Estimates, from a fitted model

Columns: ML-estimated enthalpy of formation [eV per atom]; ML-estimated melting point [K]; ML-estimated coefficient of thermal conductivity [W/(m K)]; ML-estimated Debye characteristic temperature [kelvins]
Al2O9Sm4: -3.72 2300 3.38 450
Sn0.9Cu0.1O2: -1.86 1800 20.0 510
PrCoS3: -1.44 1400 1.76 320
Zn3Bi2: -0.02 730 1.81 160
LiHo [Pm-3m, No. 221]: 0.02 960 27.6 190
CsK6Zn3Br13: -1.74 730 0.59 140
YbGa5Ru: -0.48 1300 20.7 290
Ti2SnIr6C7: -0.05 1700 13.7 310
Sc3Te2ClO8: -2.61 1600 1.92 340
Ru0.2Mn0.8As: -0.29 1200 5.3 310
CaCe0.9Y0.1O2.975: -3.57 2200 3.64 450
Ba3GaTe4Cl: -1.71 1400 0.64 160
Sc3Ti2Al18: -0.39 1500 27.8 560
Sc2PC2: -0.87 2100 18.4 600
Cd2Cu: -0.01 730 110 240
La3Ga22: -0.34 890 21.3 300